In place of calculations or measurements, all entries below give a machine-learned model's estimate of what the named method would yield. Some random noise has been added.

Going by ML-predicted r2SCAN, the relaxed work of separation (cost per unit area of detaching the film, with the impurity on the more favourable face) for the Rh(001)-on-corundum-type Ga2O3(11-20) interface carrying N at a dose of 6.5e14 cm^-2 (remark: not checked against measurements) should be 0.20 J/m2.
Within ML-predicted HSE06, the neutral complex binding energy for an interstitial Cl atom and Mo on the Sn sublattice in adjacent positions in the rutile SnO2 lattice comes to 1.8 eV.
Next is molybdenum disilicide-type MoSi2(001) covered first with 13.0 P atoms per square nanometre and then with Al(001) (remark: this method has passed no lab check, and failed one on pairs that react), where ML-predicted r2SCAN+rVV10 puts the film-substrate work of separation (including relaxation, with the impurity remaining on the surface where it is more stable) at 1.6 J/m².
The association energy (energy released on pairing, with all species neutral) that ML-predicted HSE06 assigns to a complex of Zr occupying one La site and a vacant O site at nearest-neighbour separation in La2O3 (P-3m1) is 0.61 eV.
According to ML-predicted HSE06, the complex binding energy (sum of the two neutral formation energies minus that of the neutral pair) for zinc-blende GaSb with one Si atom in place of a host Sb atom sitting right next to an interstitial Ni atom equals 0.8 eV.
Here the solute segregation energy (energy with the dopant at its preferred interface site less that with it in the semiconductor) for the W/Si(110) heterointerface hosting Sb at a site normally held by Si (remark: an idealized interface) is given by ML-predicted r2SCAN as -1.1 eV.
Checked the ML-predicted r2SCAN minimum segregation energy (interface minus semiconductor interior, at the most favourable site) for an extra Mn atom between lattice sites at the interface of Si(001) with an overlayer of PdGe (MnP type) (remark: an idealized interface) and got -1.8 eV.
In the ML-predicted r2SCAN description of substitutional Al on the Si site at the Si(001) face beneath a layer of PtZn (remark: an idealized interface), the segregation energy (dopant energy at the best interface site minus that inside the semiconductor) is -1.82 eV.
The ML-predicted r2SCAN prediction for the relaxed adhesion energy (work per area to split the interface, minimized over which surface keeps the impurity) of Ag(001)/HfSi(111) (FeB structure) with Cl at a dose of 1.5e15 cm^-2 between film and substrate (remark: not checked against measurements) is about 0.4 J/m².
At the ML-predicted r2SCAN level, the work of separation after relaxation for In(101) on lithium niobate-type LiNbO3(11-20) with H at a dose of 1.3e15 cm^-2 between them (remark: not checked against measurements) is about 0.3 J/m2.
